A fitted model's guesses for materials that may not exist (not calculations)

crystal  space group  theory  electron effective mass m* [m0]
NaGaH4 (sodium tetrahydrogallate)  I4_1/amd, tetragonal  ML-r²SCAN  0.55
Ba3Tm2Mg4Se12  C2, monoclinic  ML-r2SCAN+rVV10  0.77
Gd2PoO2  I4/mmm, tetragonal  ML-r²SCAN  2.8
Ba2Pd(OH)6  P2_1/c, monoclinic  ML-r²SCAN  6.0
LiSi2N3  Cmc2_1, orthorhombic  ML-r²SCAN  0.68
BrClO5  P2_1/c, monoclinic  ML-r²SCAN  1.77
ordered Zr0.25Ti0.75O2  Pca2_1, orthorhombic  ML-r²SCAN  4.3
CaPb3Br8  R-3m, rhombohedral  ML-r2SCAN+rVV10  0.51
NaGaOF2  P2_1/c, monoclinic  ML-r²SCAN  0.47
InSiPBr  P6_3mc, hexagonal  ML-HSE06 with spin-orbit coupling where it matters, over all directions  0.35
C12H12ClNO3  P-1, triclinic  ML-r2SCAN+rVV10  7.7
Tb3CF5  C2/c  ML-r²SCAN  1.63
Cs2NpBa2S6  C2/m, monoclinic  ML-r2SCAN+rVV10  10.9
CdInTeI  I4/mmm, tetragonal  ML-r2SCAN+rVV10  0.29
Ca2(HF)2(HF2)2(AuF6)F  P4_122, tetragonal  ML-r²SCAN  12.8
Hf2SnO5  Pca2_1, orthorhombic  ML-r2SCAN+rVV10  0.89